Estimates, from a fitted model

For each compound: ML-estimated band gap [eV]; ML-estimated shear modulus G [GPa]; ML-estimated volume per atom [Å³]; ML-estimated thermal conductivity [W/(m K)]; ML-estimated heat of formation [eV/atom]
Pb2Sb2Te2S3 | 0.68 17.4 28.3 0.62 -0.34
Sn0.53Ge0.47Se | 0.95 17.0 25.0 0.93 -0.39
Cs4CoSe4HO0.125S0.375 | 1.65 7.1 34.7 0.51 -1.01
Al0.8In0.2P (P6_3mc) | 2.44 43.2 21.4 15.3 -0.68
Gd2CrCoO6 | 1.38 71 11.36 2.82 -2.87
Ba15Al7As17 | 1.07 22.7 31.0 0.99 -1.16
KLaSiS4 | 3.86 15.0 25.5 1.18 -1.71
InP0.78Sb0.22 | 0.90 30.2 27.1 9.2 -0.28
Zn0.3Be0.7Se | 3.91 43.8 18.63 11.8 -0.91
MnS0.5O1.5 | 3.72 36.7 13.20 2.71 -1.73
Tl3SbTe3 (P2_13) | 0.69 6.6 33.4 0.334 -0.24
Li6ZnCd9Te13 | 1.95 13.6 29.6 1.16 -0.68
TlInSe1.85Te0.15 | 1.45 14.1 28.4 0.428 -0.55
CdBiTe2Br | 1.01 13.4 31.7 0.485 -0.46
La3InO6 | 4.36 47.8 16.39 3.36 -3.29
Sr0.65Ba0.35SnO3 | 3.83 95 13.40 3.46 -2.60
Sr2MnV2Pb3O12 | 1.96 27.4 15.11 1.16 -2.25
Ni3WO6 | 2.82 78 10.25 5.2 -1.65
InBi2ClO4 (P4/mmm) | 2.37 36.7 16.16 2.07 -1.51
Cs2HgS2 | 3.31 7.0 37.2 0.63 -1.01
Ba3V3ClO10 | 3.03 23.1 17.20 1.74 -2.91
Ca5NbN5 (Pbcm) | 2.25 50.0 16.16 3.46 -1.22
RbSm0.04Sb0.96Te2 | 0.54 11.7 37.8 0.51 -0.59
GdScSe3 | 1.24 33.1 24.2 1.20 -2.00
Ag2NdRbS3 | 2.32 21.0 24.7 0.63 -1.25
Zn0.986Te0.755Sb0.0932Ga0.1658 | 1.64 23.1 26.7 2.69 -0.47
Hg0.57Cd0.43Te | 0.37 14.4 33.7 1.03 -0.31
Ge0.04SePb0.96 | 0.23 26.0 28.6 1.47 -0.49
BaTe0.94Se0.06 (Fm-3m) | 3.17 18.7 41.7 3.25 -2.04
Rb0.9Tl0.1Br | 5.38 6.4 40.8 0.86 -1.87
NaMgCO3F | 7.21 38.9 10.97 2.92 -2.49
SbRu2Br9 | 1.30 6.9 30.3 0.68 -0.54